Learned estimates of DFT results for known or invented materials (not first-principles results).

BaF12SrZn4 in C2/m | ML-r2SCAN meta-GGA | zero-point vibrational energy (ZPVE) 44 meV per atom
InLiO8Si3 in P-1 | ML-r2SCAN meta-GGA | zero-point vibrational energy (ZPVE) 92 meV per atom
Cu2F8Sn in C2/c | ML-r2SCAN+U | zero-point vibrational energy (ZPVE) 52 meV per atom
Ba2Co4S15Y6 in P222_1 | ML-r2SCAN meta-GGA | zero-point vibrational energy (ZPVE) 36 meV per atom
Au2Mo4O16Sr in Fddd | ML-r2SCAN meta-GGA | zero-point vibrational energy (ZPVE) 71 meV per atom
BrErMoO4 in C2/m | ML-r2SCAN meta-GGA | zero-point vibrational energy (ZPVE) 60 meV per atom
Mn2O5Sm in Pbam | ML-r2SCAN+U | zero-point vibrational energy (ZPVE) 71 meV per atom
Cs4F10Zn3 in Cmce | ML-r2SCAN+U | zero-point vibrational energy (ZPVE) 35 meV per atom
Co4CrO7Ra in P1 | ML-r2SCAN+U | zero-point vibrational energy (ZPVE) 61 meV per atom
Mn2GaO4 in Imma | ML-r2SCAN+U | zero-point vibrational energy (ZPVE) 66 meV per atom
AgF6Fr2In in Fm-3m | ML-r2SCAN meta-GGA | zero-point vibrational energy (ZPVE) 32 meV per atom
LiO12P4Tm in C2/c | ML-r2SCAN meta-GGA | zero-point vibrational energy (ZPVE) 99 meV per atom
F2MnO6Se2 in P-3 | ML-r2SCAN+U+rVV10 | zero-point vibrational energy (ZPVE) 68 meV per atom
Cu2O3Sr in Cmmm | ML-r2SCAN+U | zero-point vibrational energy (ZPVE) 54 meV per atom
O5PSb in Pna2_1 | ML-r2SCAN meta-GGA | zero-point vibrational energy (ZPVE) 93 meV per atom
LaY7O12 in Ia-3 | ML-r2SCAN meta-GGA | zero-point vibrational energy (ZPVE) 58 meV per atom
Cs6O36S2SeW9 in R-3c | ML-r2SCAN meta-GGA | zero-point vibrational energy (ZPVE) 71 meV per atom
BaCaCrF7 in Cm | ML-r2SCAN+U | zero-point vibrational energy (ZPVE) 50 meV per atom
Mn2O5Sn2 in P-1 | ML-r2SCAN+U | zero-point vibrational energy (ZPVE) 55 meV per atom
CuNaPuS3 in Cmcm | ML-r2SCAN meta-GGA | zero-point vibrational energy (ZPVE) 32 meV per atom
TiPd3S3 in P4/m | ML-r2SCAN+rVV10 | zero-point vibrational energy (ZPVE) 38 meV per atom
AlMg3Sc4 in I4/mmm | ML-r2SCAN meta-GGA | zero-point vibrational energy (ZPVE) 36 meV per atom
Mg5Nb4O15 in P6_3/m | ML-r2SCAN meta-GGA | zero-point vibrational energy (ZPVE) 72 meV per atom
vanadyl arsenate in Pnma | ML-r2SCAN meta-GGA | zero-point vibrational energy (ZPVE) 81 meV per atom